Crystal	Space group	Case	Method	Remark	Result
amorphous Zr38Ge32Y30 oxynitride with 14% N	-	-	ML-r²SCAN	a learned potential made the glass	static dielectric constant 18
crystalline HfWN₂/ZrO₂ interface, with 4.5 interfacial O atoms per nm²	-	-	ML-r²SCAN	a learned potential made the glass	unrelaxed work of separation 5.1 J/m²
cubic CoAs	F4̄3m, cubic	(111) slab	ML-r²SCAN	-	adsorption energy of HCOO by r2SCAN -1.2 eV
cubic Ca₃NaO₄	Pm3̄m, cubic	(100) slab	ML-r²SCAN	-	adsorption energy of CO by r2SCAN -1.6 eV
rhombohedral Ba₃Ru₂O₉	R3̄m, rhombohedral	(011̄8) slab	ML-r²SCAN	-	work function 4.9 eV
YPt3 on 4H-SiC(0001)	-	-	ML-r²SCAN with HSE06 band edges	this method failed a lab check	electron barrier 1.6 eV
orthorhombic SrGdAsRhO₈	Imm2, orthorhombic	-	ML-r²SCAN+U	-	formation energy -2.1 eV/atom
cubic RuZn	Pm3̄m, cubic	-	ML-r²SCAN	-	mean linear thermal expansion at 300 K 11 ppm/K
Fe2OsAl2Si3	P-1	temperature: 300	ML-r²SCAN	-	mean lattice thermal conductivity with one isotope of each element at 300 K by the Boltzmann equation in r2SCAN 8 W/(m K)
monoclinic Ba₆ON₂F₃	C2/m, monoclinic	-	ML-r²SCAN	-	bulk modulus 53 GPa
tetragonal Ba₂Pd₂Co₄Ni₄Zn₃Si₃As₄	I4/mmm, tetragonal	-	ML-r²SCAN	-	shear modulus 46 GPa
Nb3Te on AlAs(001)	-	-	ML-r²SCAN	-	interface energy 0.8 J/m²
rhombohedral Sc₄Pd₂CuGa	R3̄m, rhombohedral	(112̄0) slab	ML-r²SCAN	-	surface energy 1.3 J/m2
monoclinic Sc₆Te₂S	C2/m, monoclinic	(101) slab	ML-r²SCAN+rVV10	-	work function 3.3 eV
tetragonal ZrRhIrCo	I4̄m2, tetragonal	-	ML-r²SCAN	-	plasma frequency 4.8 eV
InₓAl₁₋ₓAs (x = 0.3125)/AlₓGa₁₋ₓSb (x = 0.3125) interface on a (110) InAs substrate	-	-	ML-HSE06 + spin-orbit coupling	this method failed a lab check	electron barrier from the first layer into the second 0.6 eV